Output of a DFT surrogate for possibly hypothetical materials.

With ML-r2SCAN+U+rVV10, we obtain for the (01-12) surface of Ga2Cr3O12 in R-3 an ionization potential of 8.7 eV.
With ML-HSE06 hybrid DFT, we obtain for orthorhombic FrH3Li3S in #38 a predicted E_gap of 3.8 eV.
With ML-r2SCAN+rVV10 with HSE06 band edges, we obtain for Sn(100) on a Si-terminated X1 oxyorthosilicate-type La2SiO5(010) substrate an n-type SBH of 2.2 eV.
Calculations on amorphous 55.9B2O3·24.3In2O3·19.8SiO2 with ML-r2SCAN+rVV10 (remark: a learned potential made the glass) yield an E_form of -2.4 eV per atom.